Estimates for ideal, clean interfaces

ML-predicted r2SCAN+rVV10 predicts that a W₂C(010) (Pbcn)/Ti₅Se₄(110) (I4/m) junction has a work per unit area to separate the interface into two free surfaces of 2.7 J m⁻².
ML-predicted r2SCAN+rVV10 predicts that a Hf₃Si₂(111) (P4/mbm)/ZrRu(110) (Pm3̄m) junction has a work per unit area to separate the interface into two free surfaces of 3.62 J m⁻².
ML-predicted r2SCAN+rVV10 predicts that a Pd₃S(001) (Cmcm)/Zr(0001) (P6₃/mmc) junction has a work per unit area to separate the interface into two free surfaces of 4.33 J m⁻².
ML-predicted r2SCAN+rVV10 predicts that a ZnV₂O₆(101̄) (C2/m)/InI(001) (Cmcm) junction has a work per unit area to separate the interface into two free surfaces of 0.4 J m⁻².
ML-predicted r2SCAN+rVV10 predicts that an YZn(110) (Pm3̄m)/Ta₅N₆(101̄0) (P6₃/mcm) junction has a work per unit area to separate the interface into two free surfaces of 3.64 J m⁻².
ML-predicted r2SCAN+rVV10 gives Rh(001) in contact with Ta₂C(0001) (remark: this method has passed no lab check, and failed one on pairs that react) a reversible work per unit area to separate the interface into two free surfaces of 6.83 J m⁻².
ML-predicted r2SCAN+rVV10 gives a Ti₃SiC₂(0001) (P6₃/mmc)/Ca₂Pt₃O₈(0001) (R3̄m) junction (remark: this method failed a lab check: work of separation) a work per unit area to separate the interface into two free surfaces of 7.75 J m⁻².
ML-predicted r2SCAN+rVV10 gives Fd-3m Pd13Te3(100) on P4mm BaTiO3(100) (remark: this method failed a lab check: work of separation) a work per unit area to separate the interface into two free surfaces of 1.33 J m⁻².
ML-predicted r2SCAN+rVV10 gives Os(0001) in contact with La₂SiO₅(100) (remark: this method failed a lab check: a work of adhesion's change between two substrates) a reversible work per unit area to separate the interface into two free surfaces of 1 J m⁻².
ML-predicted r2SCAN+rVV10 gives P63/mmc La(0001) on R3m ZrCl2(0001) (remark: this method failed a lab check: work of separation) a work per unit area to separate the interface into two free surfaces of 0.38 J m⁻².
ML-predicted r2SCAN+rVV10 predicts that a Nb₃Pt(110) (Pm3̄n)/Ar(110) (Fm3̄m) junction (remark: this method failed a lab check: work of separation) has a work per unit area to separate the interface into two free surfaces of 0.29 J m⁻².
ML-predicted r2SCAN+rVV10 predicts that a Mo(100) (Im3̄m)/Co₂B(101) (I4/mcm) junction has a work per unit area to separate the interface into two free surfaces of 5.17 J m⁻².
ML-predicted r2SCAN+rVV10 predicts that a TaO₂(110) (P4₂/mnm)/Bi₂O₂Te(112) (I4/mmm) junction (remark: this method failed a lab check: work of separation) has a work per unit area to separate the interface into two free surfaces of 1.09 J m⁻².
ML-predicted r2SCAN+rVV10 predicts that a Cr₅B₃(001) (I4/mcm)/AlAs(110) (F4̄3m) junction (remark: this method failed a lab check: work of separation) has a work per unit area to separate the interface into two free surfaces of 3.2 J m⁻².
ML-predicted r2SCAN+rVV10 predicts that Pnma Cr3C2(001) on P42/nmc HgI2(001) (remark: this method failed a lab check: work of separation) has a work per unit area to separate the interface into two free surfaces of 1.64 J m⁻².
ML-predicted r2SCAN+rVV10 predicts that a PrCd(111) (Pm3̄m)/Sr₂ZnN₂(001) (I4/mmm) junction (remark: this method failed a lab check: work of separation) has a work per unit area to separate the interface into two free surfaces of 1.35 J m⁻².
ML-predicted r2SCAN+rVV10 predicts that an AlTi₄N₃(0001) (P6₃/mmc)/SrNb₂O₆(010) (P2₁/c) junction (remark: this method failed a lab check: work of separation) has a work per unit area to separate the interface into two free surfaces of 2.69 J m⁻².
ML-predicted r2SCAN+rVV10 predicts that F-43m ScNiSb(110) on F-43m GaSb(110) has a work per unit area to separate the interface into two free surfaces of 2.05 J m⁻².
ML-predicted r2SCAN+rVV10 gives Pnma NiSi(001) on P-3m1 HfTe2(0001) a work per unit area to separate the interface into two free surfaces of 0.69 J m⁻².
ML-predicted r2SCAN+rVV10 gives F-43m AlP(110) on P42/mnm MgF2(100) a work per unit area to separate the interface into two free surfaces of 0.87 J m⁻².
ML-predicted r2SCAN+rVV10 predicts that a HfN(100) (Fm3̄m)/Ti₃Al(101̄0) (P6₃/mmc) junction has a work per unit area to separate the interface into two free surfaces of 3.11 J m⁻².
ML-predicted r2SCAN+rVV10 gives P63/mmc TiSe(10-10) on F-43m CuCl(110) (remark: this method failed a lab check: work of separation) a work per unit area to separate the interface into two free surfaces of 0.25 J m⁻².
ML-predicted r2SCAN+rVV10 gives Y(0001) in contact with brookite-structured TiO₂(001) (remark: this method failed a lab check: a work of adhesion's change between two substrates) a reversible work per unit area to separate the interface into two free surfaces of 2.81 J m⁻².
ML-predicted r2SCAN+rVV10 gives a CoGe(100) (C2/m)/K₃Sb(101̄1) (P6₃/mmc) junction (remark: this method failed a lab check: work of separation) a work per unit area to separate the interface into two free surfaces of 0.93 J m⁻².
ML-predicted r2SCAN+rVV10 predicts that a Pd(111) (Fm3̄m)/Na₃As(0001) (P6₃/mmc) junction (remark: this method failed a lab check: work of separation) has a work per unit area to separate the interface into two free surfaces of 1.37 J m⁻².
ML-predicted r2SCAN+rVV10 gives a HfMo₂(111) (Fd3̄m)/TiGa₃(101) (I4/mmm) junction a work per unit area to separate the interface into two free surfaces of 4.34 J m⁻².
ML-predicted r2SCAN+rVV10 predicts that P42/mnm MnF2(101) on R-3m SrNiF6(11-20) has a work per unit area to separate the interface into two free surfaces of 0.51 J m⁻².
ML-predicted r2SCAN+rVV10 predicts that a Cu(100) (Fm3̄m)/CaAl₄O₇(110) (C2/c) junction (remark: this method failed a lab check: work of separation) has a work per unit area to separate the interface into two free surfaces of 1.43 J m⁻².
ML-predicted r2SCAN+rVV10 gives a PrB₆(111) (Pm3̄m)/ZrIr₃(111) (Pm3̄m) junction a work per unit area to separate the interface into two free surfaces of 4.44 J m⁻².
ML-predicted r2SCAN+rVV10 predicts that R-3c InF3(01-12) on Fddd RuAl2(111) has a work per unit area to separate the interface into two free surfaces of 2.19 J m⁻².
ML-predicted r2SCAN+rVV10 gives a SrNb₄O₆(001) (P4/mmm)/Co(101̄0) (P6₃/mmc) junction a work per unit area to separate the interface into two free surfaces of 2.07 J m⁻².
ML-predicted r2SCAN+rVV10 predicts that a ScPt(111) (Pm3̄m)/PrMg₂(111) (Fd3̄m) junction has a work per unit area to separate the interface into two free surfaces of 2.62 J m⁻².